Estimates for ideal, clean interfaces

1. cubic ZrRu(110)/cubic HfRu(100) interface: estimated r2SCAN+rVV10 work of separation 4.7 J/m^2
2. cubic Ta(100)/hexagonal Mg(10-11) interface: estimated r2SCAN+rVV10 work of separation 2.4 J/m^2
3. I41md TaAs(103) on P63/mmc Ru(0001): estimated r2SCAN+rVV10 work of separation 3.7 J/m^2
4. cubic Nb₃Pt(110)/cubic CsBr(110) interface: estimated r2SCAN+rVV10 (remark: this method failed a lab check: work of separation) work of separation 0.9 J/m^2
5. cubic Au(100)/rhombohedral PdCoO₂(01-15) interface: estimated r2SCAN+rVV10 work of separation 2.2 J/m^2
6. P42/mnm MgF2(110) on Fm-3m PbSe(110): estimated r2SCAN+rVV10 work of separation 0.3 J/m^2
7. R-3m Bi(01-12) on P-4m2 HgCdTe2(112) [zincblende (110)]: estimated r2SCAN+rVV10 (remark: this method failed a lab check: work of separation) work of separation 0.4 J/m^2
8. orthorhombic Hf₃AlN(001)/TiO₂(101) (I4₁/amd) interface: estimated r2SCAN+rVV10 (remark: this method failed a lab check: work of separation) work of separation 2.4 J/m^2
9. Cmcm CaAg(001) on I4/mmm Pt2Si(101): estimated r2SCAN+rVV10 work of separation 2.4 J/m^2
10. C2/m Hf2Te(001) on R-3m Ge4As2Te7(0001): estimated r2SCAN+rVV10 (remark: this method failed a lab check: work of separation) work of separation 0.8 J/m^2
11. 4H SiC(11-20)/orthorhombic FeP₂(010) interface: estimated r2SCAN+rVV10 work of separation 3.1 J/m^2
12. tetragonal IrO₂(100)/rhombohedral RbHoS₂(0001) interface: estimated r2SCAN+rVV10 (remark: this method failed a lab check: work of separation) work of separation 0.5 J/m^2
13. cubic Nb(111)/trigonal La₂O₂S(0001) interface: estimated r2SCAN+rVV10 (remark: this method failed a lab check: work of separation) work of separation 1.8 J/m^2
14. orthorhombic CsPbBr₃(010)/orthorhombic SrZrO₃(101) interface: estimated r2SCAN+rVV10 work of separation 1 J/m^2
15. cubic TmNiSb(110)/cubic MgSc₂S₄(110) interface: estimated r2SCAN+rVV10 work of separation 1.3 J/m^2
16. tetragonal PrOI(001)/cubic BaSnO₃(100) interface: estimated r2SCAN+rVV10 work of separation 0.4 J/m^2
17. Au(001) in contact with C49-type HfSi₂(101): estimated r2SCAN+rVV10 (remark: this method has passed no lab check, and failed one on pairs that react) work of separation 2.6 J/m^2
18. cubic YPt₂(110)/tetragonal FePt(001) interface: estimated r2SCAN+rVV10 work of separation 3.6 J/m^2
19. cubic La(110)/rhombohedral CdCN₂(11-20) interface: estimated r2SCAN+rVV10 (remark: this method failed a lab check: work of separation) work of separation 1.7 J/m^2
20. W(100) (Im-3m)/orthorhombic NiGe(001) interface: estimated r2SCAN+rVV10 work of separation 4.2 J/m^2
21. cubic C(100)/trigonal SrMg₂Sb₂(10-11) interface: estimated r2SCAN+rVV10 work of separation 1.4 J/m^2
22. Cmcm NiB(111) on Pm-3m PrMg(100): estimated r2SCAN+rVV10 work of separation 2.9 J/m^2
23. hexagonal SrPd₅(0001)/tetragonal Sr₂TiO₄(001) interface: estimated r2SCAN+rVV10 (remark: this method failed a lab check: work of separation) work of separation 1.2 J/m^2
24. cubic La(100)/monoclinic LaNbO₄(110) interface: estimated r2SCAN+rVV10 (remark: this method failed a lab check: work of separation) work of separation 1.2 J/m^2